Estimated by a model fitted to DFT

When vanadium migration by the interstitial mechanism in ZrO2 (space group P42/nmc) (tetragonal, charge +2) is calculated with estimated r²SCAN, the migration barrier is 2.53 eV.
We ran estimated r²SCAN on Cl migration by the vacancy mechanism in ZrSiO4 (space group I41/amd) (zircon-type, on O's site, paired with a vacancy of O, charge +3) and found that its migration barrier is 2.26 eV.
When diffusion of C-site Fe via C vacancies in SiC (space group No. 186) (4H, singly positive) is calculated with estimated r²SCAN, the migration barrier is 5.14 eV.
We ran ML-predicted r²SCAN on diffusion of Ga-site Si via Ga vacancies in GaP (space group No. 216) (zinc-blende, doubly negative) and found that its migration barrier is 2.49 eV.
We ran ML-predicted r²SCAN on C migration by the vacancy mechanism in Si (space group Fd-3m) (diamond-cubic, on Si's site, paired with a vacancy of Si, charge +2) and found that its migration barrier is 2.36 eV.
We ran ML-estimated r²SCAN on N interstitial migration in MgO (space group No. 225) (rock-salt, triply positive) and found that its migration barrier is 1.34 eV.
We ran ML-r²SCAN on Re interstitial migration in La2O3 (space group No. 164) (hexagonal, doubly positive) and found that its migration barrier is 1.79 eV.
When Mn interstitial migration in TiO2 (space group No. 136) (rutile, doubly positive) is calculated with estimated r²SCAN, the migration barrier is 0.84 eV.
We ran ML-r²SCAN on Se interstitial migration in Ga2O3 (space group No. 12) (β-phase, net charge +6) and found that its migration barrier is 2.01 eV.
We ran estimated r²SCAN on B interstitial migration in AlAs (space group No. 216) (zinc-blende, triply positive) and found that its migration barrier is 0.79 eV.
We ran estimated r²SCAN on diffusion of Zn-site Fe via Zn vacancies in ZnTe (space group No. 216) (zinc-blende, net charge 0) and found that its migration barrier is 1.36 eV.
When Se migration by the vacancy mechanism in Ge (space group Fd-3m) (diamond-cubic, on Ge's site, paired with a vacancy of Ge, charge +1) is calculated with estimated HSE, the migration barrier is 1.47 eV.
When N migration by the interstitial mechanism in HfO2 (space group P21/c) (monoclinic, charge -1) is calculated with estimated r²SCAN, the migration barrier is 1.97 eV.
We ran ML-predicted r²SCAN on Ti interstitial migration in CdTe (space group No. 216) (zinc-blende, doubly positive) and found that its migration barrier is 1.03 eV.
When Pd interstitial migration in HfSiO4 (space group No. 141) (zircon-type, triply positive) is calculated with ML-r²SCAN, the migration barrier is 0.93 eV.